Estimates for ideal, clean interfaces

Calculations on BAs(110) [F-43m] with a Zn2SnO4(010) [Imma] [spinel (110)] overlayer with surrogate r²SCAN+rVV10 yield a work of interfacial separation of 2.7 J/m².